# Neural-network predictions for known or invented materials

Within ML-r2SCAN with HSE06 band edges, niobium on the titanium site in TiSc2CaO6 (R3) (remark: further charges may be stable) is found to have a transition level above valence band (+1/0) of 4.28 eV.